C7H5Br2NO (P212121, orthorhombic) was studied in ML-DFT (r2SCAN), where its bulk modulus equals 10.6 GPa.

The neutral O vacancy in silicon(IV) oxide (I41/amd, tetragonal) (oxygen-rich environment) was studied in ML-r2SCAN+rVV10, where its formation energy equals 6.26 eV.

K2BaMnV2O8 (P21) was studied in ML-r2SCAN+U (remark: without LO-TO splitting), where its highest phonon wavenumber at q = 0 (without LO–TO splitting) equals 909 cm-1.

Within ML-DFT (r2SCAN), Ag2CdSiS4 (I-4, tetragonal) is found to have an electronic dielectric permittivity ε_el (r2SCAN meta-GGA) of 5.83.

Ba incorporated on the La sublattice in lanthanum gallium garnet (Ia-3d, cubic) was studied in an ML model of the study of a defect (r2SCAN, against HSE06's band edges) (remark: further charges may be stable), where its defect formation energy for a midgap Fermi level, minimized over the allowed atomic chemical potentials equals 0.99 eV.

The N vacancy in CdC6ON8 (Imm2, orthorhombic) was studied in ML-hybrid DFT (HSE06) (remark: further charges may be stable), where its (0/−) CTL above the VBM equals 3.66 eV.

Within ML-DFT (r2SCAN), Y8Sc12As9P6 (Cmmm, orthorhombic) is found to have an intraband plasma energy at the r2SCAN level of 2.25 eV.

MnBi2F12(001) (P-1, triclinic) (from the bulk band edges) was studied in ML-r2SCAN+rVV10, where its valence band maximum below the vacuum level equals 10.06 eV.